Surrogate-model predictions

* diamond cubic Si (space group Fd-3m), Mn_i interstitial beside an Al_Si substitution: ML-HSE06 (remark: shallow levels aren't counted) E(+1/0) − E_VBM 0.88 eV
* monoclinic HfO2 (space group P21/c), vacancy on the O sublattice in the first coordination shell of one Li atom in an interstitial position: ML-HSE06 (remark: shallow levels aren't counted) transition level above valence band (+3/+1) 3.4 eV
* SiC, In on interstitial sites with charge +1, 3C: surrogate HSE06 migration barrier 2.31 eV
* θ-Al2O3 (space group C2/m), Mg_Al-Cu_i pair: surrogate HSE06 pair binding energy (Mg_Al(-1) + Cu_i(+2) → Mg_Al–Cu_i(+1)) 1.4 eV
* alpha-GaN, Y on Ga's site next to interstitial N: surrogate HSE06 (remark: shallow levels aren't counted) transition level for +2/+1 relative to the VBM 0.46 eV
* β-Ga2O3, Re on the Ga site paired with Zr in place of one Ga atom: ML-HSE06 (remark: shallow levels aren't counted) +3/+2 ionization level above the VBM 2.15 eV